Estimated by a model fitted to DFT

| Formula | Method | Remark | Ideal work of separation [J/m^2] |
|---|---|---|---|
| La2O3(0001) [P-3m1]/InVO4(010) [Cmcm] | ML-estimated r2SCAN+rVV10 | - | 0.85 |
| I4/mcm Ta2Si(101) on I-42m Cu2ZnGeS4(103) | ML-estimated r2SCAN+rVV10 | this method failed a lab check: work of separation | 2.65 |
| Pm-3m TiTc(100) on Fdd2 PdF4(010) | ML-estimated r2SCAN+rVV10 | this method failed a lab check: work of separation | 7.13 |
| NbN(10-10) [P-6m2]/HgCdO2(11-1) [C2/m] | ML-estimated r2SCAN+rVV10 | this method failed a lab check: work of separation | 1.03 |
| ZrO2(100) [Pca2_1]/ScN(100) [Fm-3m] | ML-estimated r2SCAN+rVV10 | - | 1.78 |
| SrSn(001) [Cmcm]/V2GaC(0001) [P6_3/mmc] | ML-estimated r2SCAN+rVV10 | - | 2.16 |
| ZnCN2(110) [I-42d]/ZnSe(110) [F-43m] | ML-estimated r2SCAN+rVV10 | - | 0.4 |
| Pd3B(110) [Pnma]/PbS(100) [Fm-3m] | ML-estimated r2SCAN+rVV10 | this method failed a lab check: work of separation | 1.36 |
| LuIr2(111) [Fd-3m]/Be(10-11) [P6_3/mmc] | ML-estimated r2SCAN+rVV10 | - | 4.4 |
| Fd-3m YIr2(111) on Pnma Sr2Si(100) | ML-estimated r2SCAN+rVV10 | this method failed a lab check: work of separation | 2.94 |
| SrBr2(100) [P4/n]/Ba2NF(0001) [R-3m] | ML-estimated r2SCAN+rVV10 | - | 0.76 |
| Ge2Sb2Te5(0001) [P-3m1]/LaCuO2(01-12) [R-3m] | ML-estimated r2SCAN+rVV10 | - | 0.42 |
| Cu(111) [Fm-3m]/Ta4AlC3(0001) [P6_3/mmc] | ML-estimated r2SCAN+rVV10 | - | 4.21 |
| TiAl(110) [P4/mmm]/Co2Al9(011) [P2_1/c] | ML-estimated r2SCAN+rVV10 | - | 3.06 |
| Fd-3m ScNi2(100) on P-31m Li2ZrF6(10-10) | ML-estimated r2SCAN+rVV10 | this method failed a lab check: work of separation | 1.16 |
| C2/m Sr2Ru3O10(10-1) on Pnma Pd3B(001) | ML-estimated r2SCAN+rVV10 | - | 2.33 |